Rough figures, taken from calculations and perturbed at random.

When F incorporated on the O sublattice next to Hf incorporated on the Al sublattice (F_O–Hf_Al) in α-aluminum(III) oxide (No. 167) is treated with approximate r²SCAN, the lowest total energy found for defects 4.33 Å apart minus that of the nearest pair in the +2 charge state is about -0.15 eV.
For the lowest total energy found for defects 4.7 Å apart minus that of the nearest pair in the 0 charge state for Te incorporated on the As sublattice next to Zn incorporated on the Ga sublattice (Te_As–Zn_Ga) in zinc-blende gallium monoarsenide, the approximate r²SCAN value is about 0.10 eV.
At the approximate r²SCAN level, the lowest total energy found for defects 4.21 Å apart minus that of the nearest pair in the 0 charge state for Al on Mg's site next to Li on Mg's site in MgO (Fm-3m) is about 0.08 eV.
Property: lowest total energy found for defects 4.36 Å apart minus that of the nearest pair in the -4 charge state; system: Be on Si's site next to Mg on Si's site in 4H-SiC (P63mc) (remark: Be_Si–Mg_Si(-4) may not be converged); approximate r²SCAN value: -0.82 eV.
Question: For Te incorporated on the As sublattice next to Te incorporated on the As sublattice (Te_As–Te_As) in zinc-blende aluminium arsenide, what is the lowest total energy found for defects 5.68 Å apart minus that of the nearest pair in the +2 charge state in approximate r²SCAN? Answer: about -0.07 eV.
Using approximate r²SCAN, we find that the lowest total energy found for defects 4.37 Å apart minus that of the nearest pair in the +2 charge state for Ge incorporated on the Al sublattice next to Si incorporated on the Al sublattice (Ge_Al–Si_Al) in wurtzite aluminium nitride is about -0.45 eV.
Going by approximate r²SCAN, the lowest total energy found for defects 3.74 Å apart minus that of the nearest pair in the 0 charge state for Al incorporated on the Ga sublattice next to As incorporated on the N sublattice (Al_Ga–As_N) in alpha-gallium mononitride should be -0.31 eV.
For Ge on Al's site next to Zr on Al's site in α-Al2O3 (R-3c), the lowest total energy found for defects 3.85 Å apart minus that of the nearest pair in the +2 charge state expected from approximate r²SCAN is about 0.17 eV.
